Task: estimate the ML-DFT (r2SCAN) result for the (100) surface of CaCO3 (space group Pmmn).
Answer: VBM depth below vacuum 6.3 eV

Task: estimate the ML-DFT (r2SCAN) result for the (010) orthorhombic Y2NiO4 surface (space group Imma).
Answer: VBM depth below vacuum 4.5 eV

Q: What does ML-r2SCAN+rVV10 give for the (001) tetragonal SnZnLi2Se4 surface (space group I-42m)?
A: The VBM depth below vacuum is 4.9 eV.

Task: estimate the ML-DFT (r2SCAN) result for the (12-32) rhombohedral C10H15N9Zn surface (space group R3m).
Answer: VBM depth below vacuum 5.8 eV

Q: What does ML-DFT (r2SCAN) give for the (1-10) triclinic RhY2DyO6 surface (space group P-1) (remark: 4f levels left out)?
A: The VBM depth below vacuum is 4.4 eV.

Q: What does ML-DFT (r2SCAN) give for the (001) surface of NaBiO3 (space group C2/m)?
A: The VBM depth below vacuum is 6.0 eV.

Task: estimate the ML-DFT (r2SCAN) result for the (001) orthorhombic TiCaO3 surface (space group Pnma).
Answer: VBM depth below vacuum 6.5 eV

Q: What does ML-r2SCAN+rVV10 give for the (121) monoclinic Fe2B4AsPO12 surface (space group P2/c)?
A: The VBM depth below vacuum is 4.8 eV.

Q: What does ML-DFT (r2SCAN) give for the (010) monoclinic ZrO7N2 surface (space group Pc)?
A: The VBM depth below vacuum is 8.5 eV.

Q: What does ML-DFT (r2SCAN) give for the (010) orthorhombic ScKSe3 surface (space group Cmc2_1)?
A: The VBM depth below vacuum is 3.2 eV.

Q: What does ML-r2SCAN+rVV10 give for the (010) surface of PdC4O3 (space group Ima2)?
A: The VBM depth below vacuum is 6.3 eV.

Q: What does ML-DFT (r2SCAN) give for the (10-14) rhombohedral TbLiS2 surface (space group R-3m) (remark: 4f levels left out)?
A: The VBM depth below vacuum is 5.4 eV.